Surrogate-model predictions

tetragonal Cu2ZnSiTe4(001)/rhombohedral Ba2BiSbO6(01-12) junction | surrogate r²SCAN+rVV10 | work of separation per unit area: 0.8 J m⁻²
cubic SrHg(100)/tetragonal Sn(100) junction | surrogate r²SCAN+rVV10 | work of separation per unit area: 1.5 J m⁻²
hexagonal Pd2Si(10-10)/rhombohedral PdCoO2(0001) junction | surrogate r²SCAN+rVV10 | work of separation per unit area: 4.2 J m⁻²
tetragonal LaOF(100)/sulvanite-type Cu3TaTe4(100) junction | surrogate r²SCAN+rVV10 | work of separation per unit area: 0.8 J m⁻²
Pm-3n Mo3Ge(100) on I-43d Sc4C3(100) | surrogate r²SCAN+rVV10 (remark: this method failed a lab check: work of separation) | work of separation per unit area: 3.7 J m⁻²
orthorhombic Cu2GeTe3(101)/hexagonal CuS(0001) junction | surrogate r²SCAN+rVV10 | work of separation per unit area: 0.9 J m⁻²
Cmcm YGe(001) on Amm2 La4O4Se3(100) | surrogate r²SCAN+rVV10 (remark: this method failed a lab check: work of separation) | work of separation per unit area: 1.2 J m⁻²
CrB-type TaB(010)/oP10-CrB4(100) junction | surrogate r²SCAN+rVV10 | work of separation per unit area: 5.6 J m⁻²